Predictions of a model fitted to DFT for materials that may not exist (not first-principles results)

ML-DFT-r2SCAN run on Ba2Pt17 in R-3m, (10-11) surface finished: oxygen adsorption energy calculated with the r²SCAN functional = 0.57 eV
an ML model of the study of adsorption in HSE06+D4 (starting from r²SCAN's structures) run on Y2Ni2Cd intermetallic in Cmmm, no. 65, (010)-oriented surface finished: adsorption energy E_ads of OH calculated using HSE06 with the D4 dispersion correction = -2.05 eV
an ML model of the study of adsorption in HSE06+D4 (starting from r²SCAN's structures) run on titanium aluminum oxide (Ti4AlO2) in Pmm2, no. 25, (001)-oriented surface finished: adsorption energy E_ads of OH calculated using HSE06 with the D4 dispersion correction = -2.04 eV
ML-DFT-r2SCAN run on ordered W0.75Mo0.25 in Fm-3m, no. 225, (331)-oriented surface finished: adsorption energy of CO calculated with the r²SCAN functional = -2.18 eV